Predictions of a model fitted to DFT for materials that may not exist

ML-r2SCAN+rVV10 with HSE06 band edges predicts that a LaCuO2(01-12)/SnO2(100) junction has a VBO (LaCuO2 − SnO2) of 2.0 eV.

ML-r2SCAN+rVV10 predicts that a (01-12) slab of trigonal BiSSb (space group P-3m1, no. 164) has a specific surface energy of 0.4 J/m2.

ML-r2SCAN gives rhombohedral MgNb7Ni7Sc32Zn17 (space group R3m, no. 160) a predicted E_gap of 0.0 eV.

ML-r2SCAN gives amorphous As81Y19 oxide (remark: a learned potential made the glass) an energy of formation of -2.2 eV atom⁻¹.

ML-r2SCAN predicts that PdSb2 on 6H-SiC(000-1) has a specific interfacial energy of 1.7 J/m2.

ML-r2SCAN+U+rVV10 gives Rb2W2O7 (space group P1) a modulus of rigidity (G) of 28 GPa.

ML-r2SCAN+D3 gives a-Ge13Si9Te42S36 (remark: a learned potential made the glass) a predicted band gap excluding tail states of 1.3 eV.

ML-HSE06 gives an oxygen vacancy (VO) in trigonal NpO6ScSr (space group P-31c, no. 163) (remark: further charges may be stable) a trap level E_t − E_v (0/-1) of 2.8 eV.

ML-r2SCAN+rVV10 predicts that a-(ZnO)0.862(In2O3)0.064(SiO2)0.074 (remark: a learned potential made the glass) has a density (d) of 5.5 g cm⁻³.

ML-RPBE predicts that a (001) slab of monoclinic AsIr2RaS2 (space group P2_1, no. 4) has a nitrogen adsorption energy calculated with the RPBE functional of 1.2 eV.

ML-r2SCAN predicts that tetragonal Fe4Hg3Mo (space group P4/mmm, no. 123) has a modulus of rigidity (G) of 31 GPa.

ML-r2SCAN+rVV10 predicts that amorphous Al65In28W7 oxide (remark: a learned potential made the glass) has a formation energy E_f of -2.7 eV atom⁻¹.

ML-HSE06 + SOC gives CdSe/In0.75Al0.25As0.5P0.5 on InP(001) (remark: this method failed a lab check) a VBO (CdSe − In0.75Al0.25As0.5P0.5) of -0.4 eV.

ML-r2SCAN+rVV10 predicts that the BeO(11−20)/Pt(001) interface (remark: this method failed a lab check) has an interfacial work of separation of 0.9 J/m2.

ML-r2SCAN+rVV10 predicts that a (110) slab of cubic In4Mg3Y (space group Im-3m, no. 229) has a specific surface energy of 0.8 J/m2.

ML-RPBE predicts that a (11-21) slab of trigonal Al3MnN4 (space group P3m1, no. 156) has a nitrogen adsorption energy calculated with the RPBE functional of 0.5 eV.

ML-r2SCAN gives orthorhombic Hf3P2Pd (space group Pmc2_1, no. 26) a predicted E_gap of 0.0 eV.

ML-r2SCAN predicts that a (10-14) slab of rhombohedral Cu8LaMg3 (space group R3m, no. 160) has a specific surface energy of 1.3 J/m2.

ML-r2SCAN predicts that Nd3YCd8 (space group Cm) has a bulk resistivity at room temperature of 64 μΩ-cm.

ML-r2SCAN+rVV10 with HSE06 band edges gives a TaRu(111)/BaAl2Te4(100) Schottky contact (remark: this method failed a lab check) a Φ_Bn of 0.5 eV.

ML-r2SCAN gives TiFeB4 (space group Immm) a plasma energy of 3.0 eV.

ML-DD-RSH-CAM gives silicon replacing aluminum (SiAl) in cubic ordered Ga0.25Al0.75P (space group P-43m, no. 215) (remark: further charges may be stable) a trap level E_t − E_v (+1/0) of 2.4 eV.

ML-r2SCAN predicts that Sr5Re2N7 (space group P-1) has a ΔE_f of -1.0 eV atom⁻¹.

ML-r2SCAN predicts that tetragonal Au6BePd (space group P4/mmm, no. 123) has a plasma energy of 6.8 eV.